Estimated by a model fitted to DFT

Calculations on the Cᵢ-Coᵢ associate in Ge with ML-predicted DFT-HSE06 yield a binding energy Eb (> 0 is attractive) for Cᵢ⁻ + Coᵢ⁺ ⇌ (Cᵢ-Coᵢ)⁰ of 1.08 eV. Calculations on Mo on Ga's site next to interstitial Mn in β-Ga2O3 (space group C2/m) with ML-predicted DFT-HSE06 yield a binding energy Eb (> 0 is attractive) for Fermi level at the host's own trapped hole's level of -2.95 eV. Calculations on Sc on Mg's site next to interstitial vanadium (V, which isn't a vacancy) in MgO (space group Fm-3m) with ML-DFT-HSE06 yield a binding energy Eb (> 0 is attractive) for neutral pair from neutral constituents of 0.98 eV. Calculations on the v_{Hf}-v_{Zr} associate in monoclinic ordered Hf₀.₅Zr₀.₅O₂ (space group Pc) (modeled as an ordered alloy) with surrogate DFT-HSE06 (remark: shallow levels aren't counted) yield an ε(4−/3−) − Ev of 2.13 eV.